Rough figures, taken from calculations and perturbed at random.

Q: What is the approximate HSE06 energy of the highest-lying transition state in which the impurity atom moves for vacancy-mediated P diffusion on the Si sublattice in 3C-SiC (F-43m, 1+ charge state) (remark: In r2SCAN the search met a form with two or more host atoms on other elements' sites, 3.4 eV under the path's top; The program warned of excitonic_instability at the lowest form or on the highest hop, so an electronic state may not be the lowest; At the highest saddle the closed shell isn't the lowest electronic state; If the spin changes on the way, to 2 unpaired electrons, the barrier in r2SCAN could be as low as 5.68 eV; If the spin changes on the way, to 2 unpaired electrons, the barrier in HSE06 could be as low as 6.40 eV)? A: about 7.14 eV.
Turning to Mg migration by the vacancy mechanism in Y2O3 (Ia-3, bixbyite, on Y's site, paired with a vacancy of Y, charge -4) (remark: The guest and the vacancy have formal charges of one sign, so they may repel, and be kept together only by the definition), the approximate HSE06 migration barrier in all three dimensions amounts to about 2.12 eV.
Within the approximate r2SCAN approximation, the energy of segregation from the germanium interior to the interface for Cu_i at the Ge/Si<sub>0.25</sub>Ge<sub>0.75</sub>(001) heterointerface (areal density 0.79 × 10¹⁴ cm⁻²) (remark: another sort of site lies lower; the alloy is an ordered stand-in) takes the value about -0.2 eV.
Going by approximate r2SCAN, the (2+/0) level relative to the valence band maximum for an Y–Cl defect pair (Y<sub>Zr</sub>–Cl<sub>O</sub>) in monoclinic ZrO<sub>2</sub> (P2<sub>1</sub>/c) (remark: the host may rearrange around Cl_O–Y_Zr(+2)) should be 0.08 eV.
If you need the metastable (3+/2+) level relative to the valence band maximum for a Ga–In defect pair (Ga<sub>i</sub>–In<sub>Ga</sub>) in β-Ga<sub>2</sub>O<sub>3</sub>, approximate HSE06 gives about 3.7 eV.
Next is a Zn–Ga defect pair (Zn<sub>Sn</sub>–Ga<sub>Sn</sub>) in rutile SnO<sub>2</sub> (remark: the host may rearrange around Ga_Sn–Zn_Sn(0)), where approximate HSE06 puts the binding energy E<sub>b</sub> (isolated defects minus complex) for neutral defects at 0.9 eV.
The table lists the approximate r2SCAN lowest energy found at a separation of 3.57 Å relative to the nearest-neighbor pair (charge state 0) for a vacancy–Sr defect pair (Va<sub>O</sub>–Sr<sub>Hf</sub>) in monoclinic HfO<sub>2</sub> (P2<sub>1</sub>/c) as about 0.76 eV.
As for the interface of Al<sub>0.5625</sub>Ga<sub>0.4375</sub>Sb with InP<sub>0.6875</sub>Sb<sub>0.3125</sub> grown on GaSb(110), the conduction band offset E<sub>c</sub>(second layer) − E<sub>c</sub>(first layer) with approximate HSE06+SOC comes out at -1.03 eV.
Approximate HSE06 puts the binding energy E<sub>b</sub> (isolated defects minus complex) for (F<sub>O</sub>-Va<sub>Si</sub>) (q = -3) from F<sub>O</sub> (q = -1) + Va<sub>Si</sub> (q = -2) for F on O's site next to a vacancy of Si in Si2N2O (Cmc21) (remark: F_O–v_Si(-3) may not be converged; the host may rearrange around v_Si(-2); v_Si can rearrange into a lower defect) at about 4.8 eV.
Estimated valence band offset E<sub>v</sub>(bottom layer) − E<sub>v</sub>(top layer) for the 2D heterostructure SrFI/SnS (remark: this method failed a lab check: barrier for holes) (approximate r²SCAN+rVV10 with HSE06 band edges): 1.70 eV.
The binding energy E<sub>b</sub> (isolated defects minus complex) for (N<sub>O</sub>-Va<sub>Zn</sub>) (q = +3) from N<sub>O</sub> (q = +4) + Va<sub>Zn</sub> (q = -1) that approximate PBE0 assigns to a vacancy–N defect pair (Va<sub>Zn</sub>–N<sub>O</sub>) in monoclinic InGaZnO<sub>4</sub> (P2/m, long-range-ordered alloy) (remark: N_O–v_Zn(+3) can rearrange into a lower defect; the host may rearrange around N_O–v_Zn(+3); N_O–v_Zn can rearrange into a lower defect; N_O(+4) may not be converged) is 4.78 eV.
[approximate r2SCAN] The binding energy E<sub>b</sub> (isolated defects minus complex) for (O<sub>C</sub>-Va<sub>Si</sub>) (q = -1) from O<sub>C</sub> (q = 0) + Va<sub>Si</sub> (q = -1) for a vacancy–O defect pair (Va<sub>Si</sub>–O<sub>C</sub>) in 4H-SiC (P6<sub>3</sub>mc) (remark: v_Si can rearrange into a lower defect) is 4.8 eV.
Here the lowest energy found at a separation of 4.64 Å relative to the nearest-neighbor pair (charge state +2) for a vacancy–Y defect pair (Va<sub>O</sub>–Y<sub>La</sub>) in hexagonal La<sub>2</sub>O<sub>3</sub> (P-3m1) is given by approximate r2SCAN as about 0.4 eV.
